Estimates, from a fitted model

Columns: ML-estimated high-frequency permittivity; ML-estimated static dielectric constant; ML-estimated room-temperature thermal conductivity [W/(m K)]; ML-estimated formation enthalpy [eV atom⁻¹]
Er1.9Ho0.1S3: 6.2, 16.1, 1.81, -2.33
TlGaO2: 4.6, 19.8, 2.64, -1.57
Cd0.67Sn0.33Sb: 19, 21.7, 1.54, -0.06
ClPZr: 7.2, 17.2, 5.3, -1.68
BiGaI3Cl3: 4.7, 8.1, 0.473, -0.82
Ag4Zn3F10: 2.6, 10.5, 1.61, -1.93
NdMgSbO: 9, 21.6, 3.25, -2.03
GeAs2S6: 6.1, 10.2, 2.72, -0.23
EuSe0.4S0.6: 5.8, 12.1, 2.48, -2.40
In2CuS4: 7.8, 14.0, 1.97, -0.64
Sb2Ge2S4Se: 11, 44.4, 0.85, -0.33
Fe4P12Ir: 19, 25.5, 16.8, -0.53
Sc2ErAlO6: 3.9, 16.9, 3.70, -3.82
Cd0.15Ca2.85Yb4O9: 3.7, 18.8, 3.08, -3.53
zirconium trifluoride (ZrF3) (Pmmn): 3.1, 7.5, 10.2, -3.66
Tl3LiCl4: 4.0, 23.9, 0.413, -1.27
CeTm3S6: 6.4, 16.7, 1.35, -2.36
FePbBSe4: 9, 19.7, 1.22, -0.36
PtI3.6Cl0.4: 10, 9.4, 0.89, -0.22
CoTa2S5: 20, 26.9, 3.94, -1.02
NaAs0.15P1.85O5: 2.4, 6.0, 1.80, -2.39
Co2BaB2O7: 3.8, 8.6, 3.81, -2.26
CdCl1.4F0.6: 3.2, 9.1, 1.55, -1.65
Fd-3m CdCr2Te4: 10, 13.3, 2.24, -0.44
Zr2Se6Si: 9, 23.2, 2.37, -1.17
CoInBa2O5: 4.2, 14.5, 2.19, -2.24
GaInCeTe3Se2: 9, 15.7, 0.65, -0.97
Cd2Sr2NaP3: 9, 17.1, 2.04, -0.82
Bi(FeO2)3: 5.5, 17.8, 3.62, -1.56
tellurium diiodide (TeI2): 9, 12.2, 0.85, -0.09
CuPr2Na6Se3O13: 3.0, 8.9, 1.65, -1.99
CdRh2S4: 10, 12.8, 6.0, -0.61